These calculated values have been blurred a little, so none is exact

* α-Al2O3, nearest-neighbor pair of the O vacancy and Ga at an Al site: approximate HSE06 binding energy, neutral complex from neutral partners 0.94 eV
* zinc-blende InP, complex of substitutional beryllium on the indium sublattice and phosphorus replacing an indium atom: approximate HSE06 binding energy, neutral complex from neutral partners 1.26 eV
* β-Si3N4, B on Si's site next to a vacancy of N: approximate HSE06 charge-conserving binding energy for B_Si(-1) + v_N(+3) → B_Si–v_N(+2) 3.99 eV
* bixbyite In2O3, Al on In's site next to N on O's site: approximate HSE06 (remark: the host may rearrange around Al_In–N_O(+5); Al_In–N_O(+5) may not be converged) binding energy of the pair in charge state +5 1.35 eV